Rough figures, taken from calculations and perturbed at random

rutile tin dioxide (space group P4₂/mnm), V_O–Nb_Sn complex
functional: approximate DFT-HSE06
remark: at or just beyond a band edge in HSE06
charge-state transition level (+/0) under the CBM: 0 eV

cubic diamond (carbon), Cᵢ–B_C complex
functional: approximate DFT-HSE06
binding energy Eb for EF at midgap (positive if bound): 0.27 eV

GaAs (gallium arsenide), V_As-mediated S_As diffusion, doubly positive
functional: approximate DFT-HSE06
remark: The guest and the vacancy have formal charges of one sign, so they may repel, and be kept together only by the definition
3D migration barrier: 2.32 eV

4H-silicon carbide (space group P6₃mc), Hᵢ–As_Si complex
functional: approximate DFT-HSE06
binding energy Eb for (As_Si–Hᵢ)⁰ formed from As_Si⁺ + Hᵢ⁻ (positive if bound): 0.44 eV

AlN (aluminum nitride), C_N–B_Al complex
functional: approximate DFT-HSE06
remark: B_Al–C_N(+3) has rearranged away from the named sites
charge-state transition level (3+/2+) referenced to the VBM: 0.6 eV

hafnon (hafnium silicate), P_Si–N_O complex
functional: approximate DFT-HSE06
remark: N_O–P_Si(+5) may not be converged
binding energy Eb for (N_O–P_Si)⁵⁺ formed from N_O⁴⁺ + P_Si⁺ (positive if bound): -0.72 eV

alpha-quartz silica, V_Si–As_Si complex
functional: approximate DFT-HSE06
remark: As_Si–v_Si(-1) has rearranged away from the named sites; the host may rearrange around As_Si–v_Si(-1); the host may rearrange around v_Si(-2)
binding energy Eb for (As_Si–V_Si)⁻ formed from As_Si⁺ + V_Si²⁻ (positive if bound): 3.6 eV

ferroelectric orthorhombic hafnium oxide, Ta_Hf–Al_Hf complex
functional: approximate DFT-HSE06
remark: some electrons of Al_Hf–Ta_Hf(-4) may be the host's own; Al_Hf–Ta_Hf(-4) may not be converged; some electrons of Ta_Hf(-3) may be the host's own
binding energy Eb for (Al_Hf–Ta_Hf)⁴⁻ formed from Al_Hf⁻ + Ta_Hf³⁻ (positive if bound): 0.23 eV

monoclinic zirconia, Fᵢ–Ca_Zr complex
functional: approximate DFT-HSE06
remark: Ca_Zr–F_i(-1) can rearrange into a lower defect; the host may rearrange around Ca_Zr–F_i(-1); Ca_Zr–F_i can rearrange into a lower defect; the host may rearrange around Ca_Zr(0); F_i(+1) can rearrange into a lower defect; F_i can rearrange into a lower defect
binding energy Eb for Fermi level at the host's own trapped hole's level (positive if bound): 0.19 eV

sinoite (disilicon dinitride oxide), N_O–C_N complex
functional: approximate DFT-HSE06
binding energy Eb for (C_N–N_O)⁰ formed from C_N⁰ + N_O⁰ (positive if bound): 0.2 eV

hexagonal lanthanum oxide, Y_La–Sr_La complex
functional: approximate DFT-HSE06
remark: the host may rearrange around Sr_La–Y_La(+1)
charge-state transition level (+/0) referenced to the VBM: 0.4 eV

ZnTe (zinc telluride), interstitial Fe diffusion, singly positive, unpaired electrons: 3
functional: approximate DFT-r2SCAN
remark: The search reached its limit of time before it had tried every likely hop, so a lower path is likelier than usual
3D migration barrier: 0.42 eV

rutile GeO2 (space group P42/mnm), Ga on Ge's site next to Si on Ge's site
functional: approximate DFT-HSE06
binding energy Eb for (Ga_Ge–Si_Ge)⁺ formed from Ga_Ge⁰ + Si_Ge⁰ + h⁺ (positive if bound): 0.38 eV

alpha-tin monoxide, Na_Sn–F_O complex
functional: approximate DFT-HSE06
binding energy Eb for (F_O–Na_Sn)⁰ formed from F_O⁺ + Na_Sn⁻ (positive if bound): 0.34 eV

zinc-blende GaP (space group F-43m), Te on P's site next to a vacancy of P
functional: approximate DFT-HSE06
remark: Te_P–v_P can rearrange into a lower defect; v_P can rearrange into a lower defect
binding energy Eb for (Te_P–V_P)²⁺ formed from Te_P⁺ + V_P⁺ (positive if bound): 0.49 eV

Si (silicon), Se_Si–Se_Si complex
functional: approximate DFT-HSE06
binding energy Eb for neutral defects (positive if bound): 1.55 eV